Estimates, from a fitted model

For each compound: ML-estimated lattice constant c [Å]; ML-estimated fusion temperature [K]
tetragonal YBiS<sub>2</sub>O (space group P4/nmm, tetragonal), 12.19, 1500
tetragonal Nb<sub>2</sub>Cu (space group I4/mmm, tetragonal), 10.11, 1600
SrYbSi4As7 (space group P6_3mc, hexagonal), 10.28, 1400
Ca3Fe2Br2O5 (space group I4/mmm), 17.49, 1500
Li2SrSiS4 (space group I-42m), 7.51, 1400
tetragonal Na<sub>2</sub>Sm<sub>2</sub>Hf<sub>3</sub>O<sub>10</sub> (space group I4/mmm, tetragonal), 13.92, 2300
tetragonal RbFe<sub>2</sub>O<sub>2</sub> (space group I4/mmm, tetragonal), 12.34, 1400
tetragonal TiNi<sub>2</sub>B<sub>2</sub>C (space group I4/mmm, tetragonal), 10.92, 1900
rhombohedral LaTeN<sub>3</sub> (space group R3c, rhombohedral), 10.64, 1200
rhombohedral Yb<sub>6</sub>WS<sub>12</sub> (space group R-3, rhombohedral), 9.99, 1800
hexagonal Tm<sub>0.8</sub>Ce<sub>0.2</sub> (space group P6<sub>3</sub>/mmc, hexagonal), 9.04, 1500
Dy7TlCo4Ge12 (space group P4/m), 4.224, 1400
hexagonal NdErCu (space group P6<sub>3</sub>/mmc, hexagonal), 7.14, 1000
LaSiAg (space group P-62m), 5.82, 1600
hexagonal La<sub>2</sub>(Cd<sub>2</sub>Si)<sub>3</sub> (space group P-62m, hexagonal), 4.904, 1200
K2NiBr4 (space group I4/mmm), 10.87, 800